1. CsTlCdTe3 (space group Cc): ML-r2SCAN with spin–orbit coupling E$_{g}$ (r2SCAN+SOC) 0.80 eV
2. tantalum iron cobalt oxide (Ta$_{4}$Fe$_{3}$CoO$_{16}$) (space group P$\bar{1}$): ML-r2SCAN with spin–orbit coupling E$_{g}$ (r2SCAN+SOC) 1.37 eV
3. barium hafnium titanium oxide (Ba$_{10}$HfTi$_{6}$O$_{24}$) (space group Amm2): ML-r2SCAN with spin–orbit coupling E$_{g}$ (r2SCAN+SOC) 2.67 eV
4. Si$_{2}$H$_{6}$S (space group Cm): ML-r2SCAN with spin–orbit coupling E$_{g}$ (r2SCAN+SOC) 4.95 eV
5. silver titanium telluride (Ag$_{4}$TiTe$_{4}$) (space group I$\bar{4}$2m): ML-r2SCAN with spin–orbit coupling E$_{g}$ (r2SCAN+SOC) 1.03 eV
6. lithium aluminum chromium oxide (LiAlCr$_{2}$O$_{8}$) (space group P$\bar{1}$): ML-r2SCAN with spin–orbit coupling E$_{g}$ (r2SCAN+SOC) 2.54 eV
7. yttrium gallium telluride (YGaTe$_{3}$) (space group P4/mnc): ML-r2SCAN with spin–orbit coupling E$_{g}$ (r2SCAN+SOC) 0.36 eV
8. Fr2ScF5 (space group P4/mmm): ML-r2SCAN with spin–orbit coupling E$_{g}$ (r2SCAN+SOC) 6.58 eV
9. Cs$_{3}$Ca$_{2}$Br$_{3}$Cl$_{4}$ (space group C2/m): ML-r2SCAN with spin–orbit coupling E$_{g}$ (r2SCAN+SOC) 5.36 eV
10. Ba2Ti2Al7GaN12 (space group P-1): ML-r2SCAN with spin–orbit coupling E$_{g}$ (r2SCAN+SOC) 3.05 eV
11. C10H11F3O (space group Cc): ML-r2SCAN with spin–orbit coupling E$_{g}$ (r2SCAN+SOC) 4.26 eV
12. rubidium zinc tin phosphide (Rb$_{8}$Zn$_{2}$Sn$_{3}$P$_{8}$) (space group P222): ML-r2SCAN with spin–orbit coupling E$_{g}$ (r2SCAN+SOC) 1.14 eV
13. CaGa$_{2}$S$_{4}$ (calcium gallium sulfide) (space group Cc): ML-r2SCAN with spin–orbit coupling E$_{g}$ (r2SCAN+SOC) 3.26 eV
14. Ge2Te2As2S (space group Pnna): ML-r2SCAN with spin–orbit coupling E$_{g}$ (r2SCAN+SOC) 0.47 eV
15. AlF3 (space group Fm-3m): ML-r2SCAN with spin–orbit coupling E$_{g}$ (r2SCAN+SOC) 8.37 eV
16. Cs$_{4}$H$_{2}$ClF (space group Imma): ML-r2SCAN with spin–orbit coupling E$_{g}$ (r2SCAN+SOC) 3.56 eV